Approximate values from a learned model for possibly hypothetical materials (not first-principles results)

| Crystal | Space group | Case | Theory | Remark | Result |
|---|---|---|---|---|---|
| Hg₀.₀₆₂₅Mg₀.₉₃₇₅Se₀.₆₂₅Te₀.₃₇₅/AlₓGa₁₋ₓSb (x = 0.3125) heterojunction on GaSb(001) | - | - | ML-HSE06+SOC | this method failed a lab check | CBM of Al₀.₃₁₂₅Ga₀.₆₈₇₅Sb relative to Hg₀.₀₆₂₅Mg₀.₉₃₇₅Se₀.₆₂₅Te₀.₃₇₅ 0.06 eV |
| Na₄MoSe₅ | P1 | - | ML-r2SCAN+rVV10 | - | rigidity modulus 9.7 GPa |
| GaAs/Al₀.₇₅Ga₀.₂₅As₀.₈₇₅P₀.₁₂₅ heterojunction on AlAs₀.₇₅Sb₀.₂₅(001) | - | - | ML-HSE06+SOC | this method failed a lab check | CBM of Al₀.₇₅Ga₀.₂₅As₀.₈₇₅P₀.₁₂₅ relative to GaAs 0.30 eV |
| Er₃UN₃ | P4/nmm | (110) surface | ML-r2SCAN meta-GGA | - | workfunction 2.54 eV |
| Cs₂TaO₄ | Ccc2 | - | ML-r2SCAN meta-GGA | - | estimated bandgap energy 2.17 eV |
| MgHgSb2 | P21/c | Mg and Hg on each other's sites, charge: 0 | ML-r2SCAN meta-GGA | - | energy required to interchange two atoms on nearby lattice sites 0.31 eV |
| bilayer SeI2 | - | - | ML-r2SCAN+rVV10 | this method failed a lab check | work of adhesion (W_ad) 0.226 J m⁻² |
| half-Heusler VFeSb (110)/cubic MgSe₂ (100) heterointerface | - | - | ML-r2SCAN+rVV10 with HSE06 band edges | - | VBM of VFeSb relative to MgSe₂ 0.62 eV |
| Rb2KCrF6 | R-3m | - | ML-r2SCAN+U | - | rigidity modulus 18.0 GPa |
| Ca₃PrP₃ | I422 | (310) surface, from the bulk band edges | ML-HSE06 hybrid DFT | 4f levels left out | valence band maximum below the vacuum level 3.59 eV |
| ScY–a-Al₂O₃ interface, with 4.5 O/nm² at the interface | - | - | ML-r2SCAN meta-GGA | a learned potential made the glass | work per unit area to separate the interface without relaxation 3.65 J m⁻² |
| InₓAl₁₋ₓAs (x = 0.8125)/InₓAl₁₋ₓAs (x = 0.5625) heterojunction on In₀.₅₆₂₅Ga₀.₄₃₇₅As(001) | - | - | ML-HSE06+SOC | this method failed a lab check | CBM of In₀.₅₆₂₅Al₀.₄₃₇₅As relative to In₀.₈₁₂₅Al₀.₁₈₇₅As 0.34 eV |